the η′-Cu6Sn5 (100)/cubic PbS (111) interface was studied in ML-r2SCAN+rVV10 with HSE06 band edges (remark: this method failed a lab check), where its n-type SBH equals 0.08 eV.

the cubic DyH2 (111)/cubic Li2AgSb (110) interface was studied in ML-r2SCAN+rVV10 with HSE06 band edges (remark: this method failed a lab check; 4f levels left out), where its n-type SBH equals 0.69 eV.

the orthorhombic V6Si5 (010)/tetragonal Sr4As2O (001) interface, lattice match 2 was studied in ML-r2SCAN+rVV10 with HSE06 band edges (remark: this method failed a lab check), where its n-type SBH equals 0.36 eV.

the cubic VH2 (111)/rhombohedral RbErS2 (0001) interface was studied in ML-r2SCAN+rVV10 with HSE06 band edges (remark: this method failed a lab check; 4f levels left out), where its n-type SBH equals 2.97 eV.

Within ML-r2SCAN+rVV10 with HSE06 band edges, the tetragonal Ta5Si3 (110)/tetragonal HgCdTe2 (001) [zincblende (100)] interface (remark: this method failed a lab check) is found to have an n-type SBH of -0.31 eV.

the hexagonal LiPd (0001)/zinc-blende AlSb (110) interface was studied in ML-r2SCAN+rVV10 with HSE06 band edges (remark: this method failed a lab check), where its n-type SBH equals 0.94 eV.

Within ML-r2SCAN+rVV10 with HSE06 band edges, the tetragonal Ta2Si (112)/trigonal La2O3 (0001) interface (remark: this method failed a lab check) is found to have an n-type SBH of 1.38 eV.

Within ML-r2SCAN+rVV10 with HSE06 band edges, the cubic HfRu (110)/rhombohedral NaHF2 (01-12) interface (remark: this method failed a lab check) is found to have an n-type SBH of 1.92 eV.

Within ML-r2SCAN+rVV10 with HSE06 band edges, the cubic TiN (100)/antifluorite Na2O (111) interface (remark: this method failed a lab check) is found to have an n-type SBH of 1.21 eV.

Within ML-r2SCAN+rVV10 with HSE06 band edges, the rhombohedral Ti5Al2C3 (0001)/hexagonal MgTe (10-10) interface (remark: this method failed a lab check) is found to have an n-type SBH of 0.99 eV.

Within ML-r2SCAN+rVV10 with HSE06 band edges, the hexagonal NbAu2 (10-10)/hexagonal K3As (0001) interface (remark: this method failed a lab check) is found to have an n-type SBH of -0.36 eV.

the fcc Ni (110)/orthorhombic CaTiO3 (100) interface was studied in ML-r2SCAN+rVV10 with HSE06 band edges (remark: this method failed a lab check), where its n-type SBH equals 0.36 eV.